Estimates, from a fitted model

Each compound, then its ML-estimated melting point T_m [K]
SnSb$_{4}$Mo$_{2}$PtS$_{16}$: 899
GeCu$_{2}$: 939
Ta2Ni4O9: 2090
B18H10S2: 746
AlGd$_{3}$: 1434
Ge$_{2}$O$_{16}$PbV$_{4}$: 1120
CdH$_{2}$: 452
Ho$_{0.7}$Gd$_{0.3}$S$_{0.99}$O$_{0.006}$: 2419
NdAgGe$_{2}$S$_{6}$: 1130
BaIr4: 2046
Zr$_{5}$As$_{3}$: 2339
Ta2Mn2O7: 1897
LaRe2: 2101
ErYb: 1252
Li$_{0.19}$Na$_{0.81}$InSe$_{2}$: 1065
CaGe$_{11}$: 808
Y2Zn2O5: 2042
Ga4Fe17: 1492
HfC$_{2}$: 2984
Co$_{2}$Hf$_{15}$Dy$_{2}$Si$_{11}$: 2234
BeSiAs2: 1697
Cd0.49Cu0.51F2: 1127
TmScO3: 2396